{"compound": "MoNi₃/β-Ga₂O₃(001) Schottky junction", "method": "ML-r2SCAN with HSE06 band edges", "remark": "this method failed a lab check", "n-type barrier height [eV]": 0.69}
{"compound": "orthorhombic Cl2 Ge1 Li2 Na8 O14", "space_group": "Amm2", "method": "ML-DFT-r2SCAN", "electronic contribution to the dielectric constant": 2.41}
{"compound": "In0.125Ga0.875As/In0.3125Al0.6875As0.3125P0.6875 on Ge(110)", "method": "ML-HSE06 + spin-orbit coupling", "remark": "this method failed a lab check", "ΔE_v (first layer relative to the second layer) [eV]": 0.73}
{"compound": "cubic Fe1 Ga1 Zn1", "space_group": "F4̄3m", "method": "ML-DFT-r2SCAN", "predicted bandgap [eV]": 0.00}
{"compound": "AuSb₂/β-Ga₂O₃(100) Schottky junction", "method": "ML-r2SCAN with HSE06 band edges", "remark": "this method failed a lab check", "n-type barrier height [eV]": 0.82}
{"compound": "monoclinic Cu1 F8 Ga1 S2", "space_group": "C2/m", "method": "ML-DFT-r2SCAN", "remark": "without LO-TO splitting", "highest phonon wavenumber at q = 0 (without LO–TO splitting) [cm-1]": 782}
{"compound": "single-layer ZrSe₃ contacted by MoSi₂(110)", "method": "ML-r2SCAN+rVV10", "W_ad (unrelaxed) [J/m^2]": 1.48}
{"compound": "YNi₃/6H-SiC(0001̄) Schottky junction", "method": "ML-r2SCAN with HSE06 band edges", "remark": "this method failed a lab check", "n-type barrier height [eV]": 1.15}
{"compound": "rhombohedral Bi2 Gd1 Th1", "space_group": "R3̄m", "method": "ML-DFT-r2SCAN", "bulk modulus K [GPa]": 64}
{"compound": "rhombohedral Au1 Cu3 Mn1 Si9 Sn1", "space_group": "R3", "method": "ML-DFT-r2SCAN", "plasma frequency ω_p [eV]": 2.57}
{"compound": "single-layer SnO contacted by IrTe₂", "method": "ML-r2SCAN+rVV10 with HSE06 band edges", "remark": "this method failed a lab check", "n-type barrier height [eV]": 2.26}
{"compound": "Sr3Co2O6", "space_group": "C2/c", "system": "(20-3) surface", "method": "ML-r2SCAN+U", "E_vac − E_VBM [eV]": 3.87}
{"compound": "single-layer α-In₂Se₃ (octahedral In down) contacted by Ga(010)", "method": "ML-r2SCAN+rVV10 with HSE06 band edges", "remark": "this method failed a lab check", "n-type barrier height [eV]": -0.27}
{"compound": "MoPt₂Si₃/AlGaN₂(0001) Schottky junction", "method": "ML-DFT-r2SCAN", "interfacial energy σ [J/m^2]": 1.15}
{"compound": "monoclinic Ba2 Mg1 O6 U1", "space_group": "P2₁/c", "system": "(010) surface plane", "method": "ML-DFT-r2SCAN", "γ_surf [J/m^2]": 1.03}
{"compound": "cubic N4 Pa3", "space_group": "I4̄3d", "system": "(321) surface plane", "method": "ML-DFT-r2SCAN", "work function [eV]": 2.63}